# Neural-network predictions for known or invented materials

[ML-r2SCAN+rVV10, quasi-harmonic to first order] ordered Na1.5Li1.5As [Cmce]: direction-averaged linear expansion coefficient αL(300 K) computed with the r2SCAN functional = 31.5 ppm/°C
[ML-r2SCAN+rVV10] lithium copper tin sulfide LiCuSnS3 [I222]: orientation-averaged linear expansion coefficient α(300 K) = 12.0 ppm/°C
[ML-DFT-r2SCAN] MnRu3Ge6 [Pcc2]: orientation-averaged linear expansion coefficient α(300 K) = 9.8 ppm/°C
[ML-DFT-r2SCAN] Ba3ZrO5 [I4/mcm]: orientation-averaged linear expansion coefficient α(300 K) = 15.0 ppm/°C
[ML-r2SCAN, quasi-harmonic to first order] yttrium arsenide Y3As [P42/n]: direction-averaged linear expansion coefficient αL(300 K) computed with the r2SCAN functional = 10.6 ppm/°C
[ML-r2SCAN, quasi-harmonic to first order] Ba2Pd intermetallic [Pnnm]: direction-averaged linear expansion coefficient αL(300 K) computed with the r2SCAN functional = 16.2 ppm/°C
[ML-r2SCAN, quasi-harmonic to first order] rocksalt ErP: direction-averaged linear expansion coefficient αL(300 K) computed with the r2SCAN functional = 8.9 ppm/°C
[ML-r2SCAN, quasi-harmonic to first order] rhenium molybdenum nitride ReMoN [P4/nmm]: direction-averaged linear expansion coefficient αL(300 K) computed with the r2SCAN functional = 5.1 ppm/°C